LaScO3/Ca0.5Pb0.5SnO3 heterojunction, coherently strained to (001)-oriented KTa0.75Nb0.25O3; an ML model of a dielectric-dependent hybrid with spin–orbit coupling (remark: this method failed a lab check); valence band offset Ev(LaScO3) − Ev(Ca0.5Pb0.5SnO3) -0.71 eV
LaIn0.25Lu0.75O3/YSc0.5Lu0.5O3 heterojunction, coherently strained to (001)-oriented PbHfO3; an ML model of a dielectric-dependent hybrid with spin–orbit coupling (remark: this method failed a lab check); valence band offset Ev(LaIn0.25Lu0.75O3) − Ev(YSc0.5Lu0.5O3) 0.06 eV
LaGaO3/SrSn0.75Ti0.25O3 heterojunction, coherently strained to (001)-oriented KNbO3; an ML model of a dielectric-dependent hybrid with spin–orbit coupling (remark: this method failed a lab check); valence band offset Ev(LaGaO3) − Ev(SrSn0.75Ti0.25O3) 0.39 eV
BaHf0.5Sn0.5O3/K0.5Ag0.5NbO3 heterojunction, coherently strained to (001)-oriented BaSnO3; an ML model of a dielectric-dependent hybrid with spin–orbit coupling (remark: this method failed a lab check); valence band offset Ev(BaHf0.5Sn0.5O3) − Ev(K0.5Ag0.5NbO3) -0.81 eV
Ba0.5Pb0.5SnO3/KTaO3 heterojunction, coherently strained to (001)-oriented NdScO3; an ML model of a dielectric-dependent hybrid with spin–orbit coupling (remark: this method failed a lab check); valence band offset Ev(Ba0.5Pb0.5SnO3) − Ev(KTaO3) 0.20 eV
β-In0.5Ga1.5O3/β-Al0.75In0.25GaO3 on β-Al0.75Ga1.25O3(−201); an ML model of a dielectric-dependent hybrid with spin–orbit coupling (remark: this method failed a lab check); valence band offset Ev(β-In0.5Ga1.5O3) − Ev(β-Al0.75In0.25GaO3) 0.30 eV
SrTiO3/Na0.5Ag0.5TaO3 heterojunction, coherently strained to (001)-oriented KTa0.25Nb0.75O3; an ML model of a dielectric-dependent hybrid with spin–orbit coupling (remark: this method failed a lab check); valence band offset Ev(SrTiO3) − Ev(Na0.5Ag0.5TaO3) -0.08 eV
LaGaO3/K0.5Ag0.5Nb0.75Sb0.25O3 heterojunction, coherently strained to (001)-oriented Ba0.5Sr0.5TiO3; an ML model of a dielectric-dependent hybrid with spin–orbit coupling (remark: this method failed a lab check); valence band offset Ev(LaGaO3) − Ev(K0.5Ag0.5Nb0.75Sb0.25O3) -0.22 eV
β-(Al0.375Ga0.625)2O3/β-(Al0.75Ga0.25)2O3 heterojunction, coherently strained to (−201)-oriented β-InScO3; an ML model of a dielectric-dependent hybrid with spin–orbit coupling (remark: this method failed a lab check); valence band offset Ev(β-Al0.75Ga1.25O3) − Ev(β-Al1.5Ga0.5O3) 0.25 eV
β-AlIn0.25Ga0.75O3/β-Al0.75In0.5Ga0.75O3 heterojunction, coherently strained to (−201)-oriented β-Al0.5Ga1.5O3; an ML model of a dielectric-dependent hybrid with spin–orbit coupling (remark: this method failed a lab check); valence band offset Ev(β-AlIn0.25Ga0.75O3) − Ev(β-Al0.75In0.5Ga0.75O3) -0.37 eV
Ba0.5Sr0.5Zr0.25Sn0.75O3/Ba0.5Ca0.5HfO3 heterojunction, coherently strained to (001)-oriented SrTiO3; an ML model of a dielectric-dependent hybrid with spin–orbit coupling (remark: this method failed a lab check); valence band offset Ev(Ba0.5Sr0.5Zr0.25Sn0.75O3) − Ev(Ba0.5Ca0.5HfO3) -0.23 eV
β-Al0.75In0.25GaO3/β-Al1.25In0.5Ga0.25O3 heterojunction, coherently strained to (−201)-oriented β-Al0.25Ga1.75O3; an ML model of a dielectric-dependent hybrid with spin–orbit coupling (remark: this method failed a lab check); valence band offset Ev(β-Al0.75In0.25GaO3) − Ev(β-Al1.25In0.5Ga0.25O3) -0.07 eV
β-(Al0.375Ga0.625)2O3/β-Al1.5In0.25Ga0.25O3 heterojunction, coherently strained to (010)-oriented β-Al0.25Ga1.75O3; an ML model of a dielectric-dependent hybrid with spin–orbit coupling (remark: this method failed a lab check); valence band offset Ev(β-Al0.75Ga1.25O3) − Ev(β-Al1.5In0.25Ga0.25O3) 0.22 eV
PbSnO3/KTaO3 heterojunction, coherently strained to (001)-oriented SrTiO3; an ML model of a dielectric-dependent hybrid with spin–orbit coupling (remark: this method failed a lab check); valence band offset Ev(PbSnO3) − Ev(KTaO3) 0.75 eV
LaGaO3/LaAl0.5In0.5O3 heterojunction, coherently strained to (001)-oriented BiYO3; an ML model of a dielectric-dependent hybrid with spin–orbit coupling (remark: this method failed a lab check); valence band offset Ev(LaGaO3) − Ev(LaAl0.5In0.5O3) 0.14 eV
BiAl0.75Sc0.25O3/AgNbO3 heterojunction, coherently strained to (001)-oriented NdGaO3; an ML model of a dielectric-dependent hybrid with spin–orbit coupling (remark: this method failed a lab check); valence band offset Ev(BiAl0.75Sc0.25O3) − Ev(AgNbO3) -0.23 eV
YAl0.5In0.5O3/BaHf0.75Ti0.25O3 heterojunction, coherently strained to (001)-oriented BaSnO3; an ML model of a dielectric-dependent hybrid with spin–orbit coupling (remark: this method failed a lab check); valence band offset Ev(YAl0.5In0.5O3) − Ev(BaHf0.75Ti0.25O3) 0.04 eV
PbSnO3/LaAl0.25Lu0.75O3 heterojunction, coherently strained to (001)-oriented BaSnO3; an ML model of a dielectric-dependent hybrid with spin–orbit coupling (remark: this method failed a lab check); valence band offset Ev(PbSnO3) − Ev(LaAl0.25Lu0.75O3) 0.11 eV
KNbO3/PbTiO3 heterojunction, coherently strained to (001)-oriented LSAT; an ML model of a dielectric-dependent hybrid with spin–orbit coupling (remark: this method failed a lab check); valence band offset Ev(KNbO3) − Ev(PbTiO3) -1.25 eV
BiScO3/K0.5Ag0.5TaO3 heterojunction, coherently strained to (001)-oriented KNbO3; an ML model of a dielectric-dependent hybrid with spin–orbit coupling (remark: this method failed a lab check); valence band offset Ev(BiScO3) − Ev(K0.5Ag0.5TaO3) 0.59 eV
KNbO3/SrSn0.5Ti0.5O3 on SrZr0.75Sn0.25O3(001); an ML model of a dielectric-dependent hybrid with spin–orbit coupling (remark: this method failed a lab check); valence band offset Ev(KNbO3) − Ev(SrSn0.5Ti0.5O3) 0.47 eV
β-Al0.75In0.5Ga0.75O3/β-(Al0.125Ga0.875)2O3 heterojunction, coherently strained to (−201)-oriented β-Al0.25In0.25Ga1.5O3; an ML model of a dielectric-dependent hybrid with spin–orbit coupling (remark: this method failed a lab check); valence band offset Ev(β-Al0.75In0.5Ga0.75O3) − Ev(β-Al0.25Ga1.75O3) 0.24 eV
β-(Al0.375Ga0.625)2O3/β-Al0.5In0.5GaO3 heterojunction, coherently strained to (001)-oriented β-Al0.25Ga1.75O3; an ML model of a dielectric-dependent hybrid with spin–orbit coupling (remark: this method failed a lab check); valence band offset Ev(β-Al0.75Ga1.25O3) − Ev(β-Al0.5In0.5GaO3) -0.32 eV
SrZrO3/Y0.5Bi0.5ScO3 heterojunction, coherently strained to (001)-oriented PbSnO3; an ML model of a dielectric-dependent hybrid with spin–orbit coupling (remark: this method failed a lab check); valence band offset Ev(SrZrO3) − Ev(Y0.5Bi0.5ScO3) -1.31 eV